Predictions of a model fitted to DFT for materials that may not exist (not calculations):

ML-HSE06 on a learned potential's paths run on CdGa4As4Se in R3m, Cd hopping between interstitial positions, ion charge: 2, path: the easiest finished: migration energy barrier = 0.37 eV
ML-r2SCAN+rVV10 run on Ca6WO6(BO3)2 in Cmcm finished: effective mass of a hole (m*h) = 3.3 mₑ
ML-r2SCAN+rVV10 run on Ag2SnTeS2 in Cmc21, neutral Ag-site vacancy (V_Ag), Ag-rich conditions finished: formation energy = 0.60 eV
ML-DFT (r2SCAN) run on (321) Ba4ScAsS4 surface in I4/mmm finished: VBM depth below vacuum = 3.08 eV
ML-r2SCAN+D3 run on glassy gallium-germanium-tellurium-selenium (8 at.% Ga, 30 at.% Ge, 34 at.% Te and 28 at.% Se) (remark: a learned potential made the glass) finished: ΔEf = -0.12 eV per atom
an ML model of a dielectric-dependent hybrid with spin–orbit coupling run on PbZrO3/CaSnO3 heterostructure, (001) orientation, at the in-plane lattice constant of Ca0.5Pb0.5Zr0.5Ge0.5O3 (remark: this method failed a lab check) finished: conduction-band edge of CaSnO3 above that of PbZrO3 = -0.06 eV
ML-DFT (r2SCAN) run on (010) Ta10Re21Ru7C23 surface in Pmn21 finished: E_vac − EF = 4.59 eV
ML-DFT (r2SCAN) run on lanthanum (La) in P63/mmc, dilute Ag dopant finished: solution enthalpy referenced to the pure solute element = -0.03 eV
ML-DFT (r2SCAN) run on a-SiO2/a-HfO2 (oxide layer: 50% Be + 50% P, 3.6×10¹⁴ cations/cm²) (remark: a learned potential made the glass; this method failed a lab check; the HfO2 is largely crystalline) finished: ΔVth = -0.133 V
ML-r2SCAN+rVV10 run on C14H15InBCl4NO2 in P-1 finished: effective mass of a hole (m*h) = 8.6 mₑ
ML-r2SCAN+rVV10 run on monolayer WSSe (S side down)/Cu(110) finished: unrelaxed separation energy per unit area = 1.00 J m-2
ML-r2SCAN+rVV10 run on Al(111) on CuAu3(111) (remark: this method failed a lab check) finished: W_sep = 2.59 J m-2